Surrogate-model predictions

Hf$_5$Ge$_3$ (10-10) (P6$_3$/mcm) grown on Co$_2$FeAl (100) (Fm-3m) by ML-r2SCAN+rVV10 -> W$_{sep}$ 4.43 J/m^2
NiGe (101) (Pnma) grown on Ag (111) (Fm-3m) by ML-r2SCAN+rVV10 -> W$_{sep}$ 2.06 J/m^2
TmMg (100) (Pm-3m) grown on YSi$_2$ (101) (I4$_1$/amd) by ML-r2SCAN+rVV10 -> W$_{sep}$ 2.74 J/m^2
I41md NbAs(001) on Fm-3m YB12(100) by ML-r2SCAN+rVV10 -> W$_{sep}$ 4.57 J/m^2
Pnnm OsAs2(010) on I41/amd Mg2NF(101) by ML-r2SCAN+rVV10 -> W$_{sep}$ 0.96 J/m^2
Ni$_2$B (110) (I4/mcm) grown on Ti$_2$InN (0001) (P6$_3$/mmc) by ML-r2SCAN+rVV10 -> W$_{sep}$ 5.06 J/m^2
Fm-3m Pd(111) on P6322 Ni3N(0001) by ML-r2SCAN+rVV10 -> W$_{sep}$ 4.44 J/m^2
P-3m1 Zr5Te6(10-10) on Fm-3m PrH2(111) by ML-r2SCAN+rVV10 -> W$_{sep}$ 1.25 J/m^2